{"formula": "BiOCl(001) (P4/nmm)/MgS(100) (Fm-3m)", "xc": "ML-r2SCAN+rVV10", "remark": "this method failed a lab check", "work of interfacial separation [J m⁻²]": 0.34}